Machine-learning estimates, not calculations

ML-r2SCAN+rVV10 gives SrHg(100) with a zirconium monosilicide (001) overlayer a W_sep of 1.6 J/m².
ML-r2SCAN+rVV10 predicts that RbTmS2(0001) with a Ti2GaC(0001) overlayer (remark: this method failed a lab check: work of separation) has a W_sep of 0.4 J/m².
ML-r2SCAN+rVV10 predicts that SrAs(10-10) with a Ti3O(10-11) overlayer (remark: this method failed a lab check: work of separation) has a W_sep of 2.3 J/m².
ML-r2SCAN+rVV10 gives Hf5Ge3(10-10) with a Pd3S(110) overlayer a W_sep of 4.3 J/m².
ML-r2SCAN+rVV10 predicts that scandium(III) sulfide (001) with a gold(110) overlayer (remark: this method failed a lab check: work of separation) has a W_sep of 1.1 J/m².
ML-r2SCAN+rVV10 gives copper germanide (001) with a scandium monogermanide (111) overlayer a W_sep of 2.1 J/m².
ML-r2SCAN+rVV10 predicts that Pm-3m PrCd(110) on R-3m Ba3P2O8(0001) (remark: this method failed a lab check: work of separation) has a W_sep of 0.5 J/m².
ML-r2SCAN+rVV10 gives Fm-3m NdTe(100) on Fm-3m Xe(111) (remark: this method failed a lab check: work of separation) a W_sep of 0.1 J/m².
ML-r2SCAN+rVV10 gives CaGe2O5(010) with a PdCoO2(01-12) overlayer (remark: this method failed a lab check: work of separation) a W_sep of 1.1 J/m².
ML-r2SCAN+rVV10 gives Mo5Ge3(110) with a Ta5Ge3(110) overlayer a W_sep of 4.7 J/m².
ML-r2SCAN+rVV10 gives Pnma Ir2Si(100) on F-43m ZnTe(100) (remark: this method failed a lab check: work of separation) a W_sep of 1.9 J/m².
ML-r2SCAN+rVV10 predicts that zinc oxide (11-20) with a Ba3GeO(010) overlayer has a W_sep of 1.1 J/m².
ML-r2SCAN+rVV10 predicts that antimony selenide (100) with a SrP(10-10) overlayer has a W_sep of 0.8 J/m².
ML-r2SCAN+rVV10 predicts that strontium hydride chloride (001) with a cobalt(II,III) oxide (100) overlayer has a W_sep of 1.1 J/m².
ML-r2SCAN+rVV10 gives ditantalum nitride (10-10) with an YCo5(10-10) overlayer a W_sep of 4.4 J/m².
ML-r2SCAN+rVV10 gives Pm-3m TmAu(110) on R-3m PtCoO2(01-12) a W_sep of 3.3 J/m².
ML-r2SCAN+rVV10 predicts that hexagonal gallium nitride (10-10) with a LaZn(111) overlayer (remark: this method failed a lab check: work of separation) has a W_sep of 2.2 J/m².
ML-r2SCAN+rVV10 predicts that Fm-3m NbN(100) on Pm-3m CsBr(110) (remark: this method failed a lab check: work of separation) has a W_sep of 0.5 J/m².
ML-r2SCAN+rVV10 gives Cu3Au(111) on TiSi(001) (FeB structure) (remark: this method has passed no lab check, and failed one on pairs that react) a W_sep of 2.8 J/m².
ML-r2SCAN+rVV10 predicts that Ba3GeO(010) with a tungsten carbide (10-11) overlayer (remark: this method failed a lab check: work of separation) has a W_sep of 1.4 J/m².
ML-r2SCAN+rVV10 gives C2/m In2Si2O7(010) on R-3m KNdS2(0001) a W_sep of 0.8 J/m².
ML-r2SCAN+rVV10 gives YZn(100) with a ruthenium diboride (110) overlayer a W_sep of 3.5 J/m².
ML-r2SCAN+rVV10 predicts that Rh(001) on TiSi2(010) (C49 structure) (remark: this method has passed no lab check, and failed one on pairs that react) has a W_sep of 5.4 J/m².
ML-r2SCAN+rVV10 gives KTbS2(10-14) with a lead(111) overlayer (remark: this method failed a lab check: work of separation) a W_sep of 0.5 J/m².
ML-r2SCAN+rVV10 gives La(001) on MgSiN2(100) (β-NaFeO2 structure) (remark: this method failed its lab check) a W_sep of 2 J/m².
ML-r2SCAN+rVV10 predicts that Th2N2Te(101) with an iron platinum (101) overlayer (remark: this method failed a lab check: work of separation) has a W_sep of 1.1 J/m².
ML-r2SCAN+rVV10 predicts that NbIr3(100) with a Mo3Ge(100) overlayer has a W_sep of 4.7 J/m².
ML-r2SCAN+rVV10 gives HfRu(100) with a niobium digermanide (10-10) overlayer a W_sep of 4.1 J/m².
ML-r2SCAN+rVV10 predicts that I4/mmm Ba2HfS4(001) on P4/nmm Ba2OTe(001) has a W_sep of 0.8 J/m².
ML-r2SCAN+rVV10 predicts that Im-3m Fe(110) on Cmce LaOS(201) (remark: this method failed a lab check: work of separation) has a W_sep of 1.8 J/m².
ML-r2SCAN+rVV10 gives P6222 NbSi2(0001) on Im-3m Nb(100) a W_sep of 4.2 J/m².
ML-r2SCAN+rVV10 gives niobium carbide (100) with a Ti4O5(100) overlayer a W_sep of 2 J/m².